Task: estimate the ML-r2SCAN result for the crystalline CdW/a-ZrO2 interface (remark: a learned potential made the glass; this method failed a lab check).
Answer: effective work function 3.75 eV

Q: What does ML-r2SCAN give for the crystalline TcW/a-Al2O3 interface (remark: a learned potential made the glass; this method failed a lab check)?
A: The effective work function is 4.43 eV.

Q: What does ML-r2SCAN give for the AlW/a-ZrO2 interface, interfacial oxygen 4.5 nm⁻² (remark: a learned potential made the glass; this method failed a lab check)?
A: The effective work function is 3.81 eV.

Q: What does ML-r2SCAN give for crystalline MoWC2 on amorphous HfO2 (remark: a learned potential made the glass; this method failed a lab check)?
A: The effective work function is 4.30 eV.